melt-quenched amorphous Si₀.₅₉Na₀.₂₃P₀.₁₈O₁.₇₅ was studied in ML-r2SCAN with HSE06's shift (remark: a learned potential made the glass; this method failed a lab check), where its predicted optical gap E_opt from Tauc extrapolation equals 6.8 eV.

Within ML-HSE06, melt-quenched amorphous Te₀.₈₆As₀.₁₄ (remark: a learned potential made the glass) is found to have a predicted E_g (without band tails) of 1.1 eV.

The (110) surface of Mg2MnOS2 [Cmc21] (from the bulk band edges) was studied in ML-r²SCAN, where its ionization potential equals 5.7 eV.

Within an ML model of a learned potential, melt-quenched amorphous Te₀.₇₇Si₀.₂₃ is found to have a mass density ρ_m of 4.7 g/cm³.

Within ML-r²SCAN, v(Ti)⁰ in RuTi [Pm-3m] (Ti-rich) is found to have a formation energy E_f of 4.0 eV.

Within ML-r²SCAN, CaI6O8 [Fm-3m] (remark: without LO-TO splitting) is found to have a highest optical phonon frequency at Γ of 662 cm-1.

Within ML-HSE06 + SOC, an AlGaN (Al content 25%)/ZnO heterostructure, strained to ZnO (10−10) (remark: this method failed a lab check) is found to have a conduction band lineup (ZnO measured from Al₀.₂₅Ga₀.₇₅N) of -0.6 eV.

Zr₅Si₃(0001) deposited on rutile OsO₂(100) was studied in ML-r2SCAN+rVV10 (remark: this method failed a lab check), where its work of separation equals 5.4 J/m².